CaNi3Cu2 (Cmmm)
functional: ML-r²SCAN
Young's modulus: 157 GPa

Tl3AgCr4O14 (C2/c)
functional: ML-r²SCAN shifted to the HSE06 gap
direct absorption edge (α = 1 μm⁻¹): 2.8 eV

ScGa2 contact on β-Ga2O3(100)
functional: ML-r²SCAN with HSE06 band edges
remark: this method failed a lab check
Schottky barrier to the valence band: 4.2 eV

Ce6IrS12 (R-3)
functional: ML-r²SCAN
Young's modulus: 69 GPa

Na2Sn(SeH)6 (R-3)
functional: ML-r²SCAN+rVV10
predicted change in band gap per unit volumetric strain: 0.4 eV

MgNi3O4 (R-3m)
functional: ML-r²SCAN+U
μ0M: 0.00 T

Cs2MgF4 (P4/mmm)
functional: ML-r²SCAN shifted to the HSE06 gap
direct absorption edge (α = 10 μm⁻¹): 9.3 eV

MgTiNi48Pt30 (Pm)
functional: ML-r²SCAN
magnetization M: 0.51 μB per atom